ML estimates for possibly hypothetical materials.

ML-RPBE run on Zr19Ga20 (010) surface (space group #2) finished: DFT (RPBE) adsorption energy for N* = -1.78 eV
ML-RPBE run on Lu2IBr5 (011) surface (space group #22) finished: DFT (RPBE) adsorption energy for H* = 1.43 eV
ML-RPBE run on Sr2Cu3 (space group P-3m1), (10-10) surface finished: DFT-RPBE CO adsorption energy = -0.86 eV
ML-RPBE run on Zr3SiC2 (10-10) surface (space group #194) finished: DFT (RPBE) adsorption energy for H* = -0.37 eV
ML-DFT-r2SCAN run on Zr5GeBi3 (space group P63/mcm), (10-11) surface finished: meta-GGA (r2SCAN) adsorption energy for *O = -2.85 eV
ML-DFT-r2SCAN run on CsCr5S8 (001) surface (space group #12) finished: CO adsorption energy using the regularized-restored SCAN (r²SCAN) functional = -0.94 eV
ML-DFT-r2SCAN run on Y2NiTl (space group Fm-3m), (110) surface finished: NH3 adsorption energy using the regularized-restored SCAN (r²SCAN) functional = -0.98 eV
ML-DFT-r2SCAN run on Sr5Au3 (0001) surface (space group #164) finished: OH adsorption energy using the regularized-restored SCAN (r²SCAN) functional = -2.37 eV